ML estimates for possibly hypothetical materials (not simulated directly):

crystal, method, remark, ρ [g cm⁻³]
amorphous Fe57Al43 oxide, ML-r2SCAN+rVV10, a learned potential made the glass, 4.28
melt-quenched amorphous 94.7HfO2-3.2B2O3-2.1Al2O3 (mol%), ML-r2SCAN+rVV10, a learned potential made the glass, 9.01